Surrogate-model predictions

* m-hafnium oxide, (N_i + Cu_i) complex: estimated HSE06 hybrid DFT (remark: shallow levels aren't counted) (+3/+2) defect level above the top of the valence band 1.9 eV
* wurtzite AlN (P63mc), I on N's site next to Mg on Al's site: ML-HSE06 hybrid DFT (remark: shallow levels aren't counted) (+2/+1) defect level above the top of the valence band 0.08 eV
* monoclinic zirconia, (W_Zr + Si_Zr) complex: ML-HSE06 hybrid DFT (remark: shallow levels aren't counted) (+2/+1) defect level above the top of the valence band 3.24 eV
* silicon, (Pd_Si + Ge_Si) complex: ML-predicted HSE06 hybrid DFT (remark: shallow levels aren't counted) (+1/0) defect level above the top of the valence band 0.32 eV
* 3C-SiC (F-43m), Al on Si's site next to Pt on Si's site: ML-estimated HSE06 hybrid DFT (remark: shallow levels aren't counted) (+1/0) defect level above the top of the valence band 0.36 eV